Estimates for ideal, clean interfaces

1. Cmcm Fe3Al2Si4(010) on Pm-3m TiRe(110): surrogate r²SCAN+rVV10 work of separation 4.16 J/m²
2. hexagonal CaIn2P2(0001) on an orthorhombic Rh2O3(001) substrate: surrogate r²SCAN+rVV10 work of separation 2.44 J/m²
3. fcc Pt(100) on a trigonal Sc2C(01-11) substrate: surrogate r²SCAN+rVV10 work of separation 4.72 J/m²
4. α-Ta(100) on a trigonal Te(10-10) substrate: surrogate r²SCAN+rVV10 (remark: this method failed a lab check: work of separation) work of separation 3.65 J/m²
5. CaCu5-type YCo5(10-10) on a tetragonal MoO2(100) substrate: surrogate r²SCAN+rVV10 work of separation 2.44 J/m²
6. tetragonal TiGa3(101) on a wurtz-stannite Cu2HgSiS4(010) substrate: surrogate r²SCAN+rVV10 (remark: this method failed a lab check: work of separation) work of separation 1.1 J/m²
7. hexagonal Dy(10-10) on a MAX-phase Ti2GaN(10-11) substrate: surrogate r²SCAN+rVV10 work of separation 2.71 J/m²
8. P63/m Nb3S4(10-10) on I4/mmm Y2BiO2(101): surrogate r²SCAN+rVV10 work of separation 1.35 J/m²